This document contains no calculations or measurements, only machine-learned estimates of what each named method would give. Some random noise has been added.

Note on a complex of a Br substitutional on Si and the S interstitial (Br_Si–S_i) in zinc-blende GeSi (modeled as an ordered alloy): pairing energy for neutral pair from neutral constituents (energy cost of separating the pair) with surrogate HSE06 is 2.3 eV.
The predicted binding energy (positive if they attract) (between neutral defects) for Bi on Ge's site next to interstitial Cu in zinc-blende SiGe (F-43m, an ordered alloy), using surrogate HSE06, is -0.2 eV.
With the surrogate HSE06 functional, the association energy for neutral defects (> 0 is attractive) for Al on Ge's site next to B on Si's site in zinc-blende SiGe (F-43m, an ordered alloy) works out to 0.0 eV.
We consider the complex formed when vanadium at an interstitial site joins a vacancy with four B on neighbouring lattice sites in Ge, for which the surrogate HSE06 sequential binding energy (energy with which the preformed neutral cluster holds one further neutral interstitial) is about 3.94 eV.
For a system consisting of Mn on Ge's site next to interstitial N in zinc-blende SiGe (F-43m, an ordered alloy), the surrogate HSE06 Eb (neutral pair from neutral constituents, positive = bound) is about 2.0 eV.
Entry for the molybdenum–chromium complex (Mo_i–Cr_i) in diamond-cubic Ge: surrogate HSE06 binding energy (positive if they attract) (between neutral defects) = about 1.62 eV.
The surrogate HSE06 data give the total binding energy for the dopant-decorated vacancy Ga3AlV in diamond cubic Si (Fd-3m) (remark: all defects neutral) as about 5.0 eV.
As for the defect in diamond-cubic Ge made by adding the Zn_i defect to a monovacancy with two Si substituted in its first shell, the attachment energy (one extra neutral interstitial joining a neutral cluster, positive if bound) with surrogate HSE06 comes out at 5.05 eV.
Using surrogate HSE06, we find that the binding energy for neutral pair from neutral constituents (positive if bound) for the S–Na complex (S_Si–Na_i) in diamond cubic Si (Fd-3m) is about 0.9 eV.
In surrogate HSE06, the E_bind for neutral defects (energy cost of separating the pair) associated with a complex of substitutional Cu on the Ge site and the Al interstitial in zinc-blende SiGe (No. 216, an ordered alloy) is 3.23 eV.
For Co replacing Ge adjacent to Mn replacing Si in zinc-blende SiGe (ordered alloy), the surrogate HSE06 pair binding energy (> 0 is attractive) for neutral pair from neutral constituents is 1.43 eV.
This section concerns Zr on Si's site next to interstitial W in zinc-blende SiGe (F-43m, an ordered alloy), whose binding energy Eb for neutral pair from neutral constituents (positive means attraction) in surrogate HSE06 is 0.74 eV.
The value we adopt for the surrogate HSE06 binding energy (positive if they attract) (between neutral defects) of Li on Ge's site next to Nb on Si's site in zinc-blende SiGe (F-43m, an ordered alloy) is about 3.14 eV.
In surrogate HSE06, the binding energy (positive if they attract) (between neutral defects) associated with a Zr–W defect pair (Zr_Ge–Wᵢ) in zinc-blende Si₀.₅Ge₀.₅ (an ordered alloy) is about 1.4 eV.
The surrogate HSE06 E_bind (positive if bound) for neutral pair from neutral constituents for the Ag-As pair (Ag_Ge–As_Ge) in zincblende Si0.5Ge0.5 (#216, atomically ordered alloy) is 1.4 eV.
Result for the Sb_Si–Al_Si center in diamond cubic Si (No. 227), surrogate HSE06 level, E_bind for neutral pair from neutral constituents (positive means attraction): 1.5 eV.
